PbSnO3/AgNbO3 heterostructure, coherently strained to (001)-oriented LaInO3
functional: an ML model of a dielectric-dependent hybrid+SOC
remark: this method failed a lab check
electron barrier from the first layer into the second layer: -0.53 eV

tetragonal LaYCu2O2S2 (P4mm)
functional: ML-HSE06
predicted bandgap: 2.71 eV

orthorhombic NiWO4 (Cmcm)
functional: ML-r²SCAN+U
hole effective mass: 2.81 mₑ

orthorhombic AlC7 (011) (Imma)
functional: ML-r2SCAN
surface energy: 1.58 J m-2

Cu3Re/HfSiO4
functional: ML-r2SCAN
remark: a learned potential made the glass
unrelaxed W_sep: 0.77 J m-2

CuGa2O4 (P21/c), C on O's site, in the growth that favours it most
functional: ML-r²SCAN with HSE06 band edges
remark: further charges may be stable
defect formation enthalpy with the Fermi energy at midgap: 5.50 eV

ZrW2O8 (P-31c)
functional: ML-r2SCAN
remark: without LO-TO splitting
top zone-centre optical mode: 1037 cm⁻¹

CaPb3 on InP(001)
functional: ML-r²SCAN with HSE06 band edges
remark: this method failed a lab check
n-SBH: 0.10 eV

YRhGe3 (F-43m)
functional: ML-r2SCAN
G: 31.9 GPa

triclinic LuV3Zn4PdAu2 (P1)
functional: ML-r2SCAN
plasma frequency ωp: 2.05 eV

orthorhombic MoPdPt (Pnma)
functional: ML-r2SCAN
predicted bandgap: 0.00 eV

In(001)–1L-MoS2 interface
functional: ML-r²SCAN+rVV10
unrelaxed work of adhesion: 0.43 J m-2